Estimates for ideal, clean interfaces

Task: estimate the ML-predicted r2SCAN+rVV10 result for B2 SmRh(100) deposited on rhombohedral Al2O3(0001) (remark: this method failed a lab check: work of separation).
Answer: ideal work of separation 2.17 J/m2

Task: estimate the ML-predicted r2SCAN+rVV10 result for tetragonal Fe2B(001) deposited on cubic TaC(100).
Answer: ideal work of separation 3.62 J/m2

Q: What does ML-predicted r2SCAN+rVV10 give for hexagonal Zr(10-11) deposited on orthorhombic FeB(110)?
A: The ideal work of separation is 4.25 J/m2.

Q: What does ML-predicted r2SCAN+rVV10 give for Fm-3m Pt(100) on P-3m1 TiTe2(0001)?
A: The ideal work of separation is 1.75 J/m2.

Q: What does ML-predicted r2SCAN+rVV10 give for a film of Sr(111) on IrO2(100) (remark: this method has passed no lab check, and failed one on pairs that react)?
A: The ideal work of separation is 3.93 J/m2.

Task: estimate the ML-predicted r2SCAN+rVV10 result for cubic YZn(110) deposited on cubic TaC(100).
Answer: ideal work of separation 2.38 J/m2

Q: What does ML-predicted r2SCAN+rVV10 give for a film of Ni(111) on Ti-terminated TiB2(0001) (remark: this method has passed no lab check, and failed one on pairs that react)?
A: The ideal work of separation is 5.6 J/m2.

Q: What does ML-predicted r2SCAN+rVV10 give for cubic BP(100) deposited on half-Heusler ThNiSn(110)?
A: The ideal work of separation is 2.79 J/m2.

Task: estimate the ML-predicted r2SCAN+rVV10 result for monoclinic PbTi3O7(100) deposited on rhombohedral Sb2Te3(0001).
Answer: ideal work of separation 0.29 J/m2

Task: estimate the ML-predicted r2SCAN+rVV10 result for orthorhombic PtGe2(110) deposited on tetragonal LaOF(101) (remark: this method failed a lab check: work of separation).
Answer: ideal work of separation 0.79 J/m2

Q: What does ML-predicted r2SCAN+rVV10 give for P-3m1 HfTe2(0001) on P63/mcm Zr5Si3(0001)?
A: The ideal work of separation is 1.58 J/m2.

Q: What does ML-predicted r2SCAN+rVV10 give for CaF2-type NiSi2(111) deposited on cubic GaP(111)B (remark: this method failed a lab check: work of separation)?
A: The ideal work of separation is 1.67 J/m2.

Q: What does ML-predicted r2SCAN+rVV10 give for tetragonal HfSiS(001) deposited on hexagonal Nb3Se4(11-20)?
A: The ideal work of separation is 0.47 J/m2.

Task: estimate the ML-predicted r2SCAN+rVV10 result for B2 NdZn(110) deposited on TaN(10-10) [P-62m].
Answer: ideal work of separation 3.37 J/m2

Task: estimate the ML-predicted r2SCAN+rVV10 result for trigonal Ti6O(10-10) deposited on orthorhombic MoP2(010).
Answer: ideal work of separation 4.98 J/m2

Q: What does ML-predicted r2SCAN+rVV10 give for cubic YZn(100) deposited on cubic TiC(100)?
A: The ideal work of separation is 2.68 J/m2.